Estimates, from a fitted model

Columns: ML-estimated Debye temperature [K]; ML-estimated Young's modulus [gigapascals]; ML-estimated average volume per atom [Å³]; ML-estimated highest zone-center phonon frequency [THz]; ML-estimated formation enthalpy per atom [eV atom⁻¹]
Li3InN2 (Ia-3) 580 170 10.25 17 -0.49
LuB2Fe 500 300 11.14 21 -0.62
YV6Fe6 420 170 13.39 10 -0.13
TaCr6Ge6 (P6/mmm) 480 240 13.81 9.6 -0.16
Eu3Co3Bi4 180 68 25.1 6.1 -0.50
GdSiTc 300 140 19.26 10 -0.68
Co6NiSb2 (P-62m) 300 140 13.13 8.4 -0.05
LuTa2Al20 420 150 17.00 12 -0.20
HoLaSeSO 270 100 21.9 14 -3.0
YZrRe2N (Cmcm) 310 210 16.59 17 -0.8
Ru0.1I0.9 (P63/mmc) 96 14 41.4 7.1 -0.12
K2TiSi2O7 500 100 13.66 32 -3.0
La3ZnGa2PO7 390 150 14.80 21 -2.8
Y0.03La0.97Cu0.4Te2 210 68 29.8 5.4 -1.4
Ca3Sb4Ge4 260 71 25.8 7.0 -0.52
NbNi2B2 560 340 9.92 22 -0.53
YFeNi2O5 (Pbam) 500 190 10.86 21 -2.1
ScInRh 270 120 18.66 7.5 -0.75
SrLi2Si 360 52 22.6 12 -0.33
Ir0.37Os0.63 440 599 13.97 6.2 -0.02
SiSnPd5 320 180 15.26 9.2 -0.61
BRu2 480 320 11.13 18 -0.15
FeSbZr 330 160 18.64 7.9 -0.59
BrCrSe (Pmmn) 210 40 23.6 8.7 -0.9
Gd0.95Pr0.05Fe2Si2 410 190 15.67 13 -0.59
Cd2Si 270 80 21.9 6.2 0.02
HfMn2Ge2 360 170 15.40 9.2 -0.45
LiFeSb 260 71 17.64 9.1 -0.33
CrIrS4 (Pmn21) 340 140 16.80 13 -0.62
BaRu1.88Mo0.12As2 270 110 21.0 9.1 -0.69
Li2Rh3B 340 150 12.41 20 -0.34
HoTe2 210 76 28.4 4.7 -1.3